Surrogate-model predictions

With ML-estimated r²SCAN+rVV10, we obtain for LaSn3(111) grown on FeNi3(100) a W_sep of 3 J/m^2.

With ML-estimated r²SCAN+rVV10, we obtain for TaGe2(0001) grown on ZrSiS(001) a W_sep of 1.05 J/m^2.

With ML-estimated r²SCAN+rVV10, we obtain for TmTl(110) grown on tetragonal MoO2(100) a W_sep of 2.38 J/m^2.

Calculations on Fm-3m Co2FeAl(111) on P213 RuGe(100) with ML-estimated r²SCAN+rVV10 (remark: this method failed a lab check: work of separation) yield a W_sep of 3.75 J/m^2.

Calculations on P-62m TaN(10-11) on P21/c Ca3WO6(010) with ML-estimated r²SCAN+rVV10 (remark: this method failed a lab check: work of separation) yield a W_sep of 2.2 J/m^2.

Calculations on TaSb2(20-1) grown on MoSe2(0001) with ML-estimated r²SCAN+rVV10 (remark: this method failed a lab check: work of separation) yield a W_sep of 0.33 J/m^2.

With ML-estimated r²SCAN+rVV10, we obtain for P63/mmc Co(0001) on R-3m Sb2Te3(0001) (remark: this method failed a lab check: work of separation) a W_sep of 1.31 J/m^2.

Calculations on TiSi2(111) (Fddd) grown on TaRu(101) with ML-estimated r²SCAN+rVV10 yield a W_sep of 3.79 J/m^2.

With ML-estimated r²SCAN+rVV10, we obtain for Cu(100) grown on CoGa(111) a W_sep of 3.34 J/m^2.

Calculations on ScTaO4(010) grown on SrSb2O6(11-20) with ML-estimated r²SCAN+rVV10 yield a W_sep of 1.95 J/m^2.

With ML-estimated r²SCAN+rVV10, we obtain for Ir(100) grown on MnIr(112) a W_sep of 5.16 J/m^2.

Calculations on ScAs(100) grown on Ta2Se(001) with ML-estimated r²SCAN+rVV10 yield a W_sep of 0.44 J/m^2.

With ML-estimated r²SCAN+rVV10, we obtain for AuSn(10-10) grown on PaIr3(100) a W_sep of 2.9 J/m^2.

Calculations on Nb2AlC(0001) grown on PbTe(100) with ML-estimated r²SCAN+rVV10 (remark: this method failed a lab check: work of separation) yield a W_sep of 2.51 J/m^2.

Calculations on NdGa2(0001) grown on PrCd(111) with ML-estimated r²SCAN+rVV10 yield a W_sep of 2.29 J/m^2.

With ML-estimated r²SCAN+rVV10, we obtain for ScAl3(110) grown on NiO(100) (remark: this method failed a lab check: work of separation) a W_sep of 1.53 J/m^2.

Calculations on AgAlS2(103) grown on CrN(100) with ML-estimated r²SCAN+rVV10 yield a W_sep of 0.85 J/m^2.

Calculations on ErAs(100) grown on Th2N2Te(102) with ML-estimated r²SCAN+rVV10 (remark: this method failed a lab check: work of separation) yield a W_sep of 0.98 J/m^2.

Calculations on MnGa(001) grown on HoHg(100) with ML-estimated r²SCAN+rVV10 yield a W_sep of 2.76 J/m^2.

Calculations on F-43m NbFeSb(110) on Pm-3m CsCl(100) with ML-estimated r²SCAN+rVV10 yield a W_sep of 0.91 J/m^2.

Calculations on TiB(210) grown on RuGa2(010) with ML-estimated r²SCAN+rVV10 (remark: this method failed a lab check: work of separation) yield a W_sep of 3.85 J/m^2.

With ML-estimated r²SCAN+rVV10, we obtain for P63/mmc Nd(0001) on R-3m Ca2PI(0001) (remark: this method failed a lab check: work of separation) a W_sep of 0.48 J/m^2.

Calculations on P63/mmc Ru(10-10) on Fm-3m LaTe(100) with ML-estimated r²SCAN+rVV10 yield a W_sep of 2.61 J/m^2.

With ML-estimated r²SCAN+rVV10, we obtain for AlGaAs2(100) [zincblende (110)] grown on cubic CdS(100) a W_sep of 1.25 J/m^2.